Neural-network predictions (not calculations):

* Cd2Ba2P3 in C2/m, No. 12, absolute temperature 300 K: ML-r2SCAN+rVV10 lattice thermal conductivity κl in the absence of isotopic disorder 2.17 W/(m·K)
* HNbSeS in Pnma, (100) surface: ML-r2SCAN+rVV10 ionisation energy 5.81 eV
* InSbS in Cm, No. 8, S vacancy defect (Vac_{S}): ML-r2SCAN+rVV10 with HSE06 band edges (remark: further charges may be stable) (0/1-) CTL above the VBM 1.32 eV
* CuPb2BS4 in I-4, No. 82: ML-r2SCAN+D4 E_f -0.42 eV atom⁻¹
* omega-phase titanium, single iridium impurity atom: ML-r2SCAN meta-GGA impurity solution energy relative to its pure element -1.47 eV
* ML HfS2 contacted by AuIn2(111): ML-r2SCAN+rVV10 unrelaxed separation energy per unit area 0.50 J/m2
* In0.25Al0.75As0.8125Sb0.1875/InP heterostructure (substrate: InP0.9375Sb0.0625(110)): ML-HSE06 + spin-orbit coupling (remark: this method failed a lab check) conduction-band offset (InP minus In0.25Al0.75As0.8125Sb0.1875) -0.55 eV
* TlTaF6 in Pa-3, Pb on Tl's site: ML-r2SCAN+rVV10 with HSE06 band edges (remark: further charges may be stable) (0/1-) CTL above the VBM 5.39 eV
* K2NiF4-type potassium tetrafluoromanganate(II): ML-r2SCAN+U (remark: without LO-TO splitting) highest-frequency Γ mode without LO–TO splitting 420 1/cm
* Cu2SrOSe in Cmcm, No. 63, (110) surface: ML-r2SCAN meta-GGA surface energy σ 0.62 J/m2
* silicon strontium oxynitride glass (Sr/(Si+Sr) = 0.1, N/(N+O) = 0.28): ML-r2SCAN+rVV10 (remark: a learned potential made the glass) formation energy -2.40 eV atom⁻¹
* Sr3ScInSb4 in Imm2, In migration by the interstitial mechanism, charge: 2, path: the easiest: ML-HSE06 on a learned potential's paths Em 0.56 eV
* 76.5SiO2·17.9La2O3·5.6Al2O3 glass: ML-r2SCAN meta-GGA (remark: a learned potential made the glass) formation energy -3.19 eV atom⁻¹
* Tl2CeMgTe4 in P-1: ML-r2SCAN+rVV10 me* 23.4 m₀
* Rb2PtS2(011) grown on TiNiSn(110): ML-r2SCAN+rVV10 (remark: this method failed a lab check) ideal work of separation (W_sep) 0.88 J/m2
* 35.1Al2O3·41.9MgO·23SiO2 glass: ML-r2SCAN meta-GGA (remark: a learned potential made the glass) formation energy -3.02 eV atom⁻¹
* Ti6H10N20O6 in P-1, No. 2: ML-r2SCAN+rVV10 hole mass 5.9 m₀
* ScRh3B2 in P-62m, B and Rh on each other's sites, charge: 0: ML-r2SCAN meta-GGA formation energy of a close antisite pair 3.21 eV
* Bi2Cu2CoO2Se2 in I4/mmm: ML-HSE06 hybrid DFT ε∞ 11.0
* β-AlInxGa1−xO3 (x = 0.25)/β-Al0.25In0.25Ga1.5O3 heterostructure (substrate: β-Al0.75Ga1.25O3(001)): an ML model of a dielectric-dependent hybrid + spin-orbit coupling (remark: this method failed a lab check) conduction-band offset (β-Al0.25In0.25Ga1.5O3 minus β-AlIn0.25Ga0.75O3) -0.55 eV
* RbTlCO3 in C2/m: ML-HSE06 hybrid DFT estimated band gap Eg 4.16 eV
* TaLaNaKO5 in P4/nmm, No. 129: ML-HSE06 hybrid DFT ε∞ 3.15
* Sn2CsCl5 in I4/mcm, No. 140, (001) surface, from the bulk band edges: ML-HSE06 hybrid DFT ionisation energy 5.68 eV
* ZnSc9Ca2Si18 in P21/m, No. 11: ML-r2SCAN meta-GGA bulk modulus B0 91 GPa